Machine-learning estimates, not calculations

We ran estimated HSE06 on the Cl_C-N_C pair in 4H-SiC [P63mc] (remark: shallow levels aren't counted) and found that its ε(+3/+2) measured down from the conduction band edge is 1.57 eV.
When the Ni-on-Hf substitution immediately neighbouring Sr at a site normally held by Hf in monoclinic HfO2 is calculated with estimated HSE06 (remark: shallow levels aren't counted), the -3/-4 level below the conduction band minimum is 3.34 eV.
When Ag on the Si site next to Fe on the Si site in alpha-quartz SiO2 [P3221] is calculated with ML-HSE06 (remark: shallow levels aren't counted), the distance of the -1/-2 level below the conduction band is 4.68 eV.
We ran ML-predicted HSE06 on the Ga_Si-Zn_Si complex in β-Si3N4 (remark: shallow levels aren't counted) and found that its distance of the -2/-3 level below the conduction band is 3.37 eV.
We ran ML-HSE06 on a nearest-neighbor pair of a manganese atom occupying an indium site and substitutional cadmium on the indium sublattice in crystalline InGaZnO4, with Ga and Zn ordered in rows (remark: shallow levels aren't counted) and found that its energy of the +1/0 transition below the conduction band bottom is 2.34 eV.